| Crystal | Space group | Functional | Interband contribution to ε$_{2}$ at 1.5 eV |
|---|---|---|---|
| Ho-Tl-Pd-Pt compound Ho$_{6}$Tl$_{2}$Pd$_{2}$Pt | I4/mmm | ML-r²SCAN | 20.5 |
| Sc$_{2}$ZrNiCu$_{2}$Al$_{3}$ | Amm2 | ML-r²SCAN | 24.1 |
| La-Zn-Sn-Rh compound La$_{2}$ZnSn$_{2}$Rh$_{3}$ | P3m1 | ML-r²SCAN | 15.7 |
| Sr-Ru-Au compound SrRuAu$_{4}$ | Pmma | ML-r²SCAN | 24.2 |